Estimated by a model fitted to DFT

When I4/mmm In(101) on P-3m1 CaZn2P2(0001) is calculated with ML-estimated r2SCAN+rVV10 (remark: this method failed a lab check: work of separation), the W_sep is 0.8 J/m². We ran ML-estimated r2SCAN+rVV10 on the tetragonal Nb5Si3(101)/rosiaite-type PbSb2O6(10-11) interface (remark: this method failed a lab check: work of separation) and found that its W_sep is 2.91 J/m². When the cubic MgAu(110)/TiSi2(010) (Cmcm) interface is calculated with ML-estimated r2SCAN+rVV10, the W_sep is 2.09 J/m². When Re(0001) on top of ZrSiO4(101) (zircon structure) is calculated with ML-estimated r2SCAN+rVV10 (remark: this method failed a lab check: a work of adhesion's change between two substrates), the W_sep is 1.26 J/m². We ran ML-estimated r2SCAN+rVV10 on P21/m HfS3(001) on F-43m NbFeSb(110) and found that its W_sep is 1.37 J/m². When the orthorhombic SrNbO3(010)/cubic Cu3NbSe4(100) interface is calculated with ML-estimated r2SCAN+rVV10 (remark: this method failed a lab check: work of separation), the W_sep is 1.54 J/m². When the hexagonal MgB2(10-11)/orthorhombic Co2Si(001) interface is calculated with ML-estimated r2SCAN+rVV10, the W_sep is 3.17 J/m². We ran ML-estimated r2SCAN+rVV10 on the hexagonal NiSb(0001)/cubic FeCo(110) interface and found that its W_sep is 3.5 J/m².